The material of interest, Tb3Al18Fe7Si6Ge6, has an ML-estimated Debye temperature of 562 K.
The material of interest, Rh0.74Pd0.26, has an ML-estimated Debye temperature of 442 K.